Machine-learning estimates, not calculations

1. diamond cubic Si, substitutional Al atom next to a monovacancy: estimated HSE06 binding energy Eb (> 0 is attractive) for neutral pair from neutral constituents 1.76 eV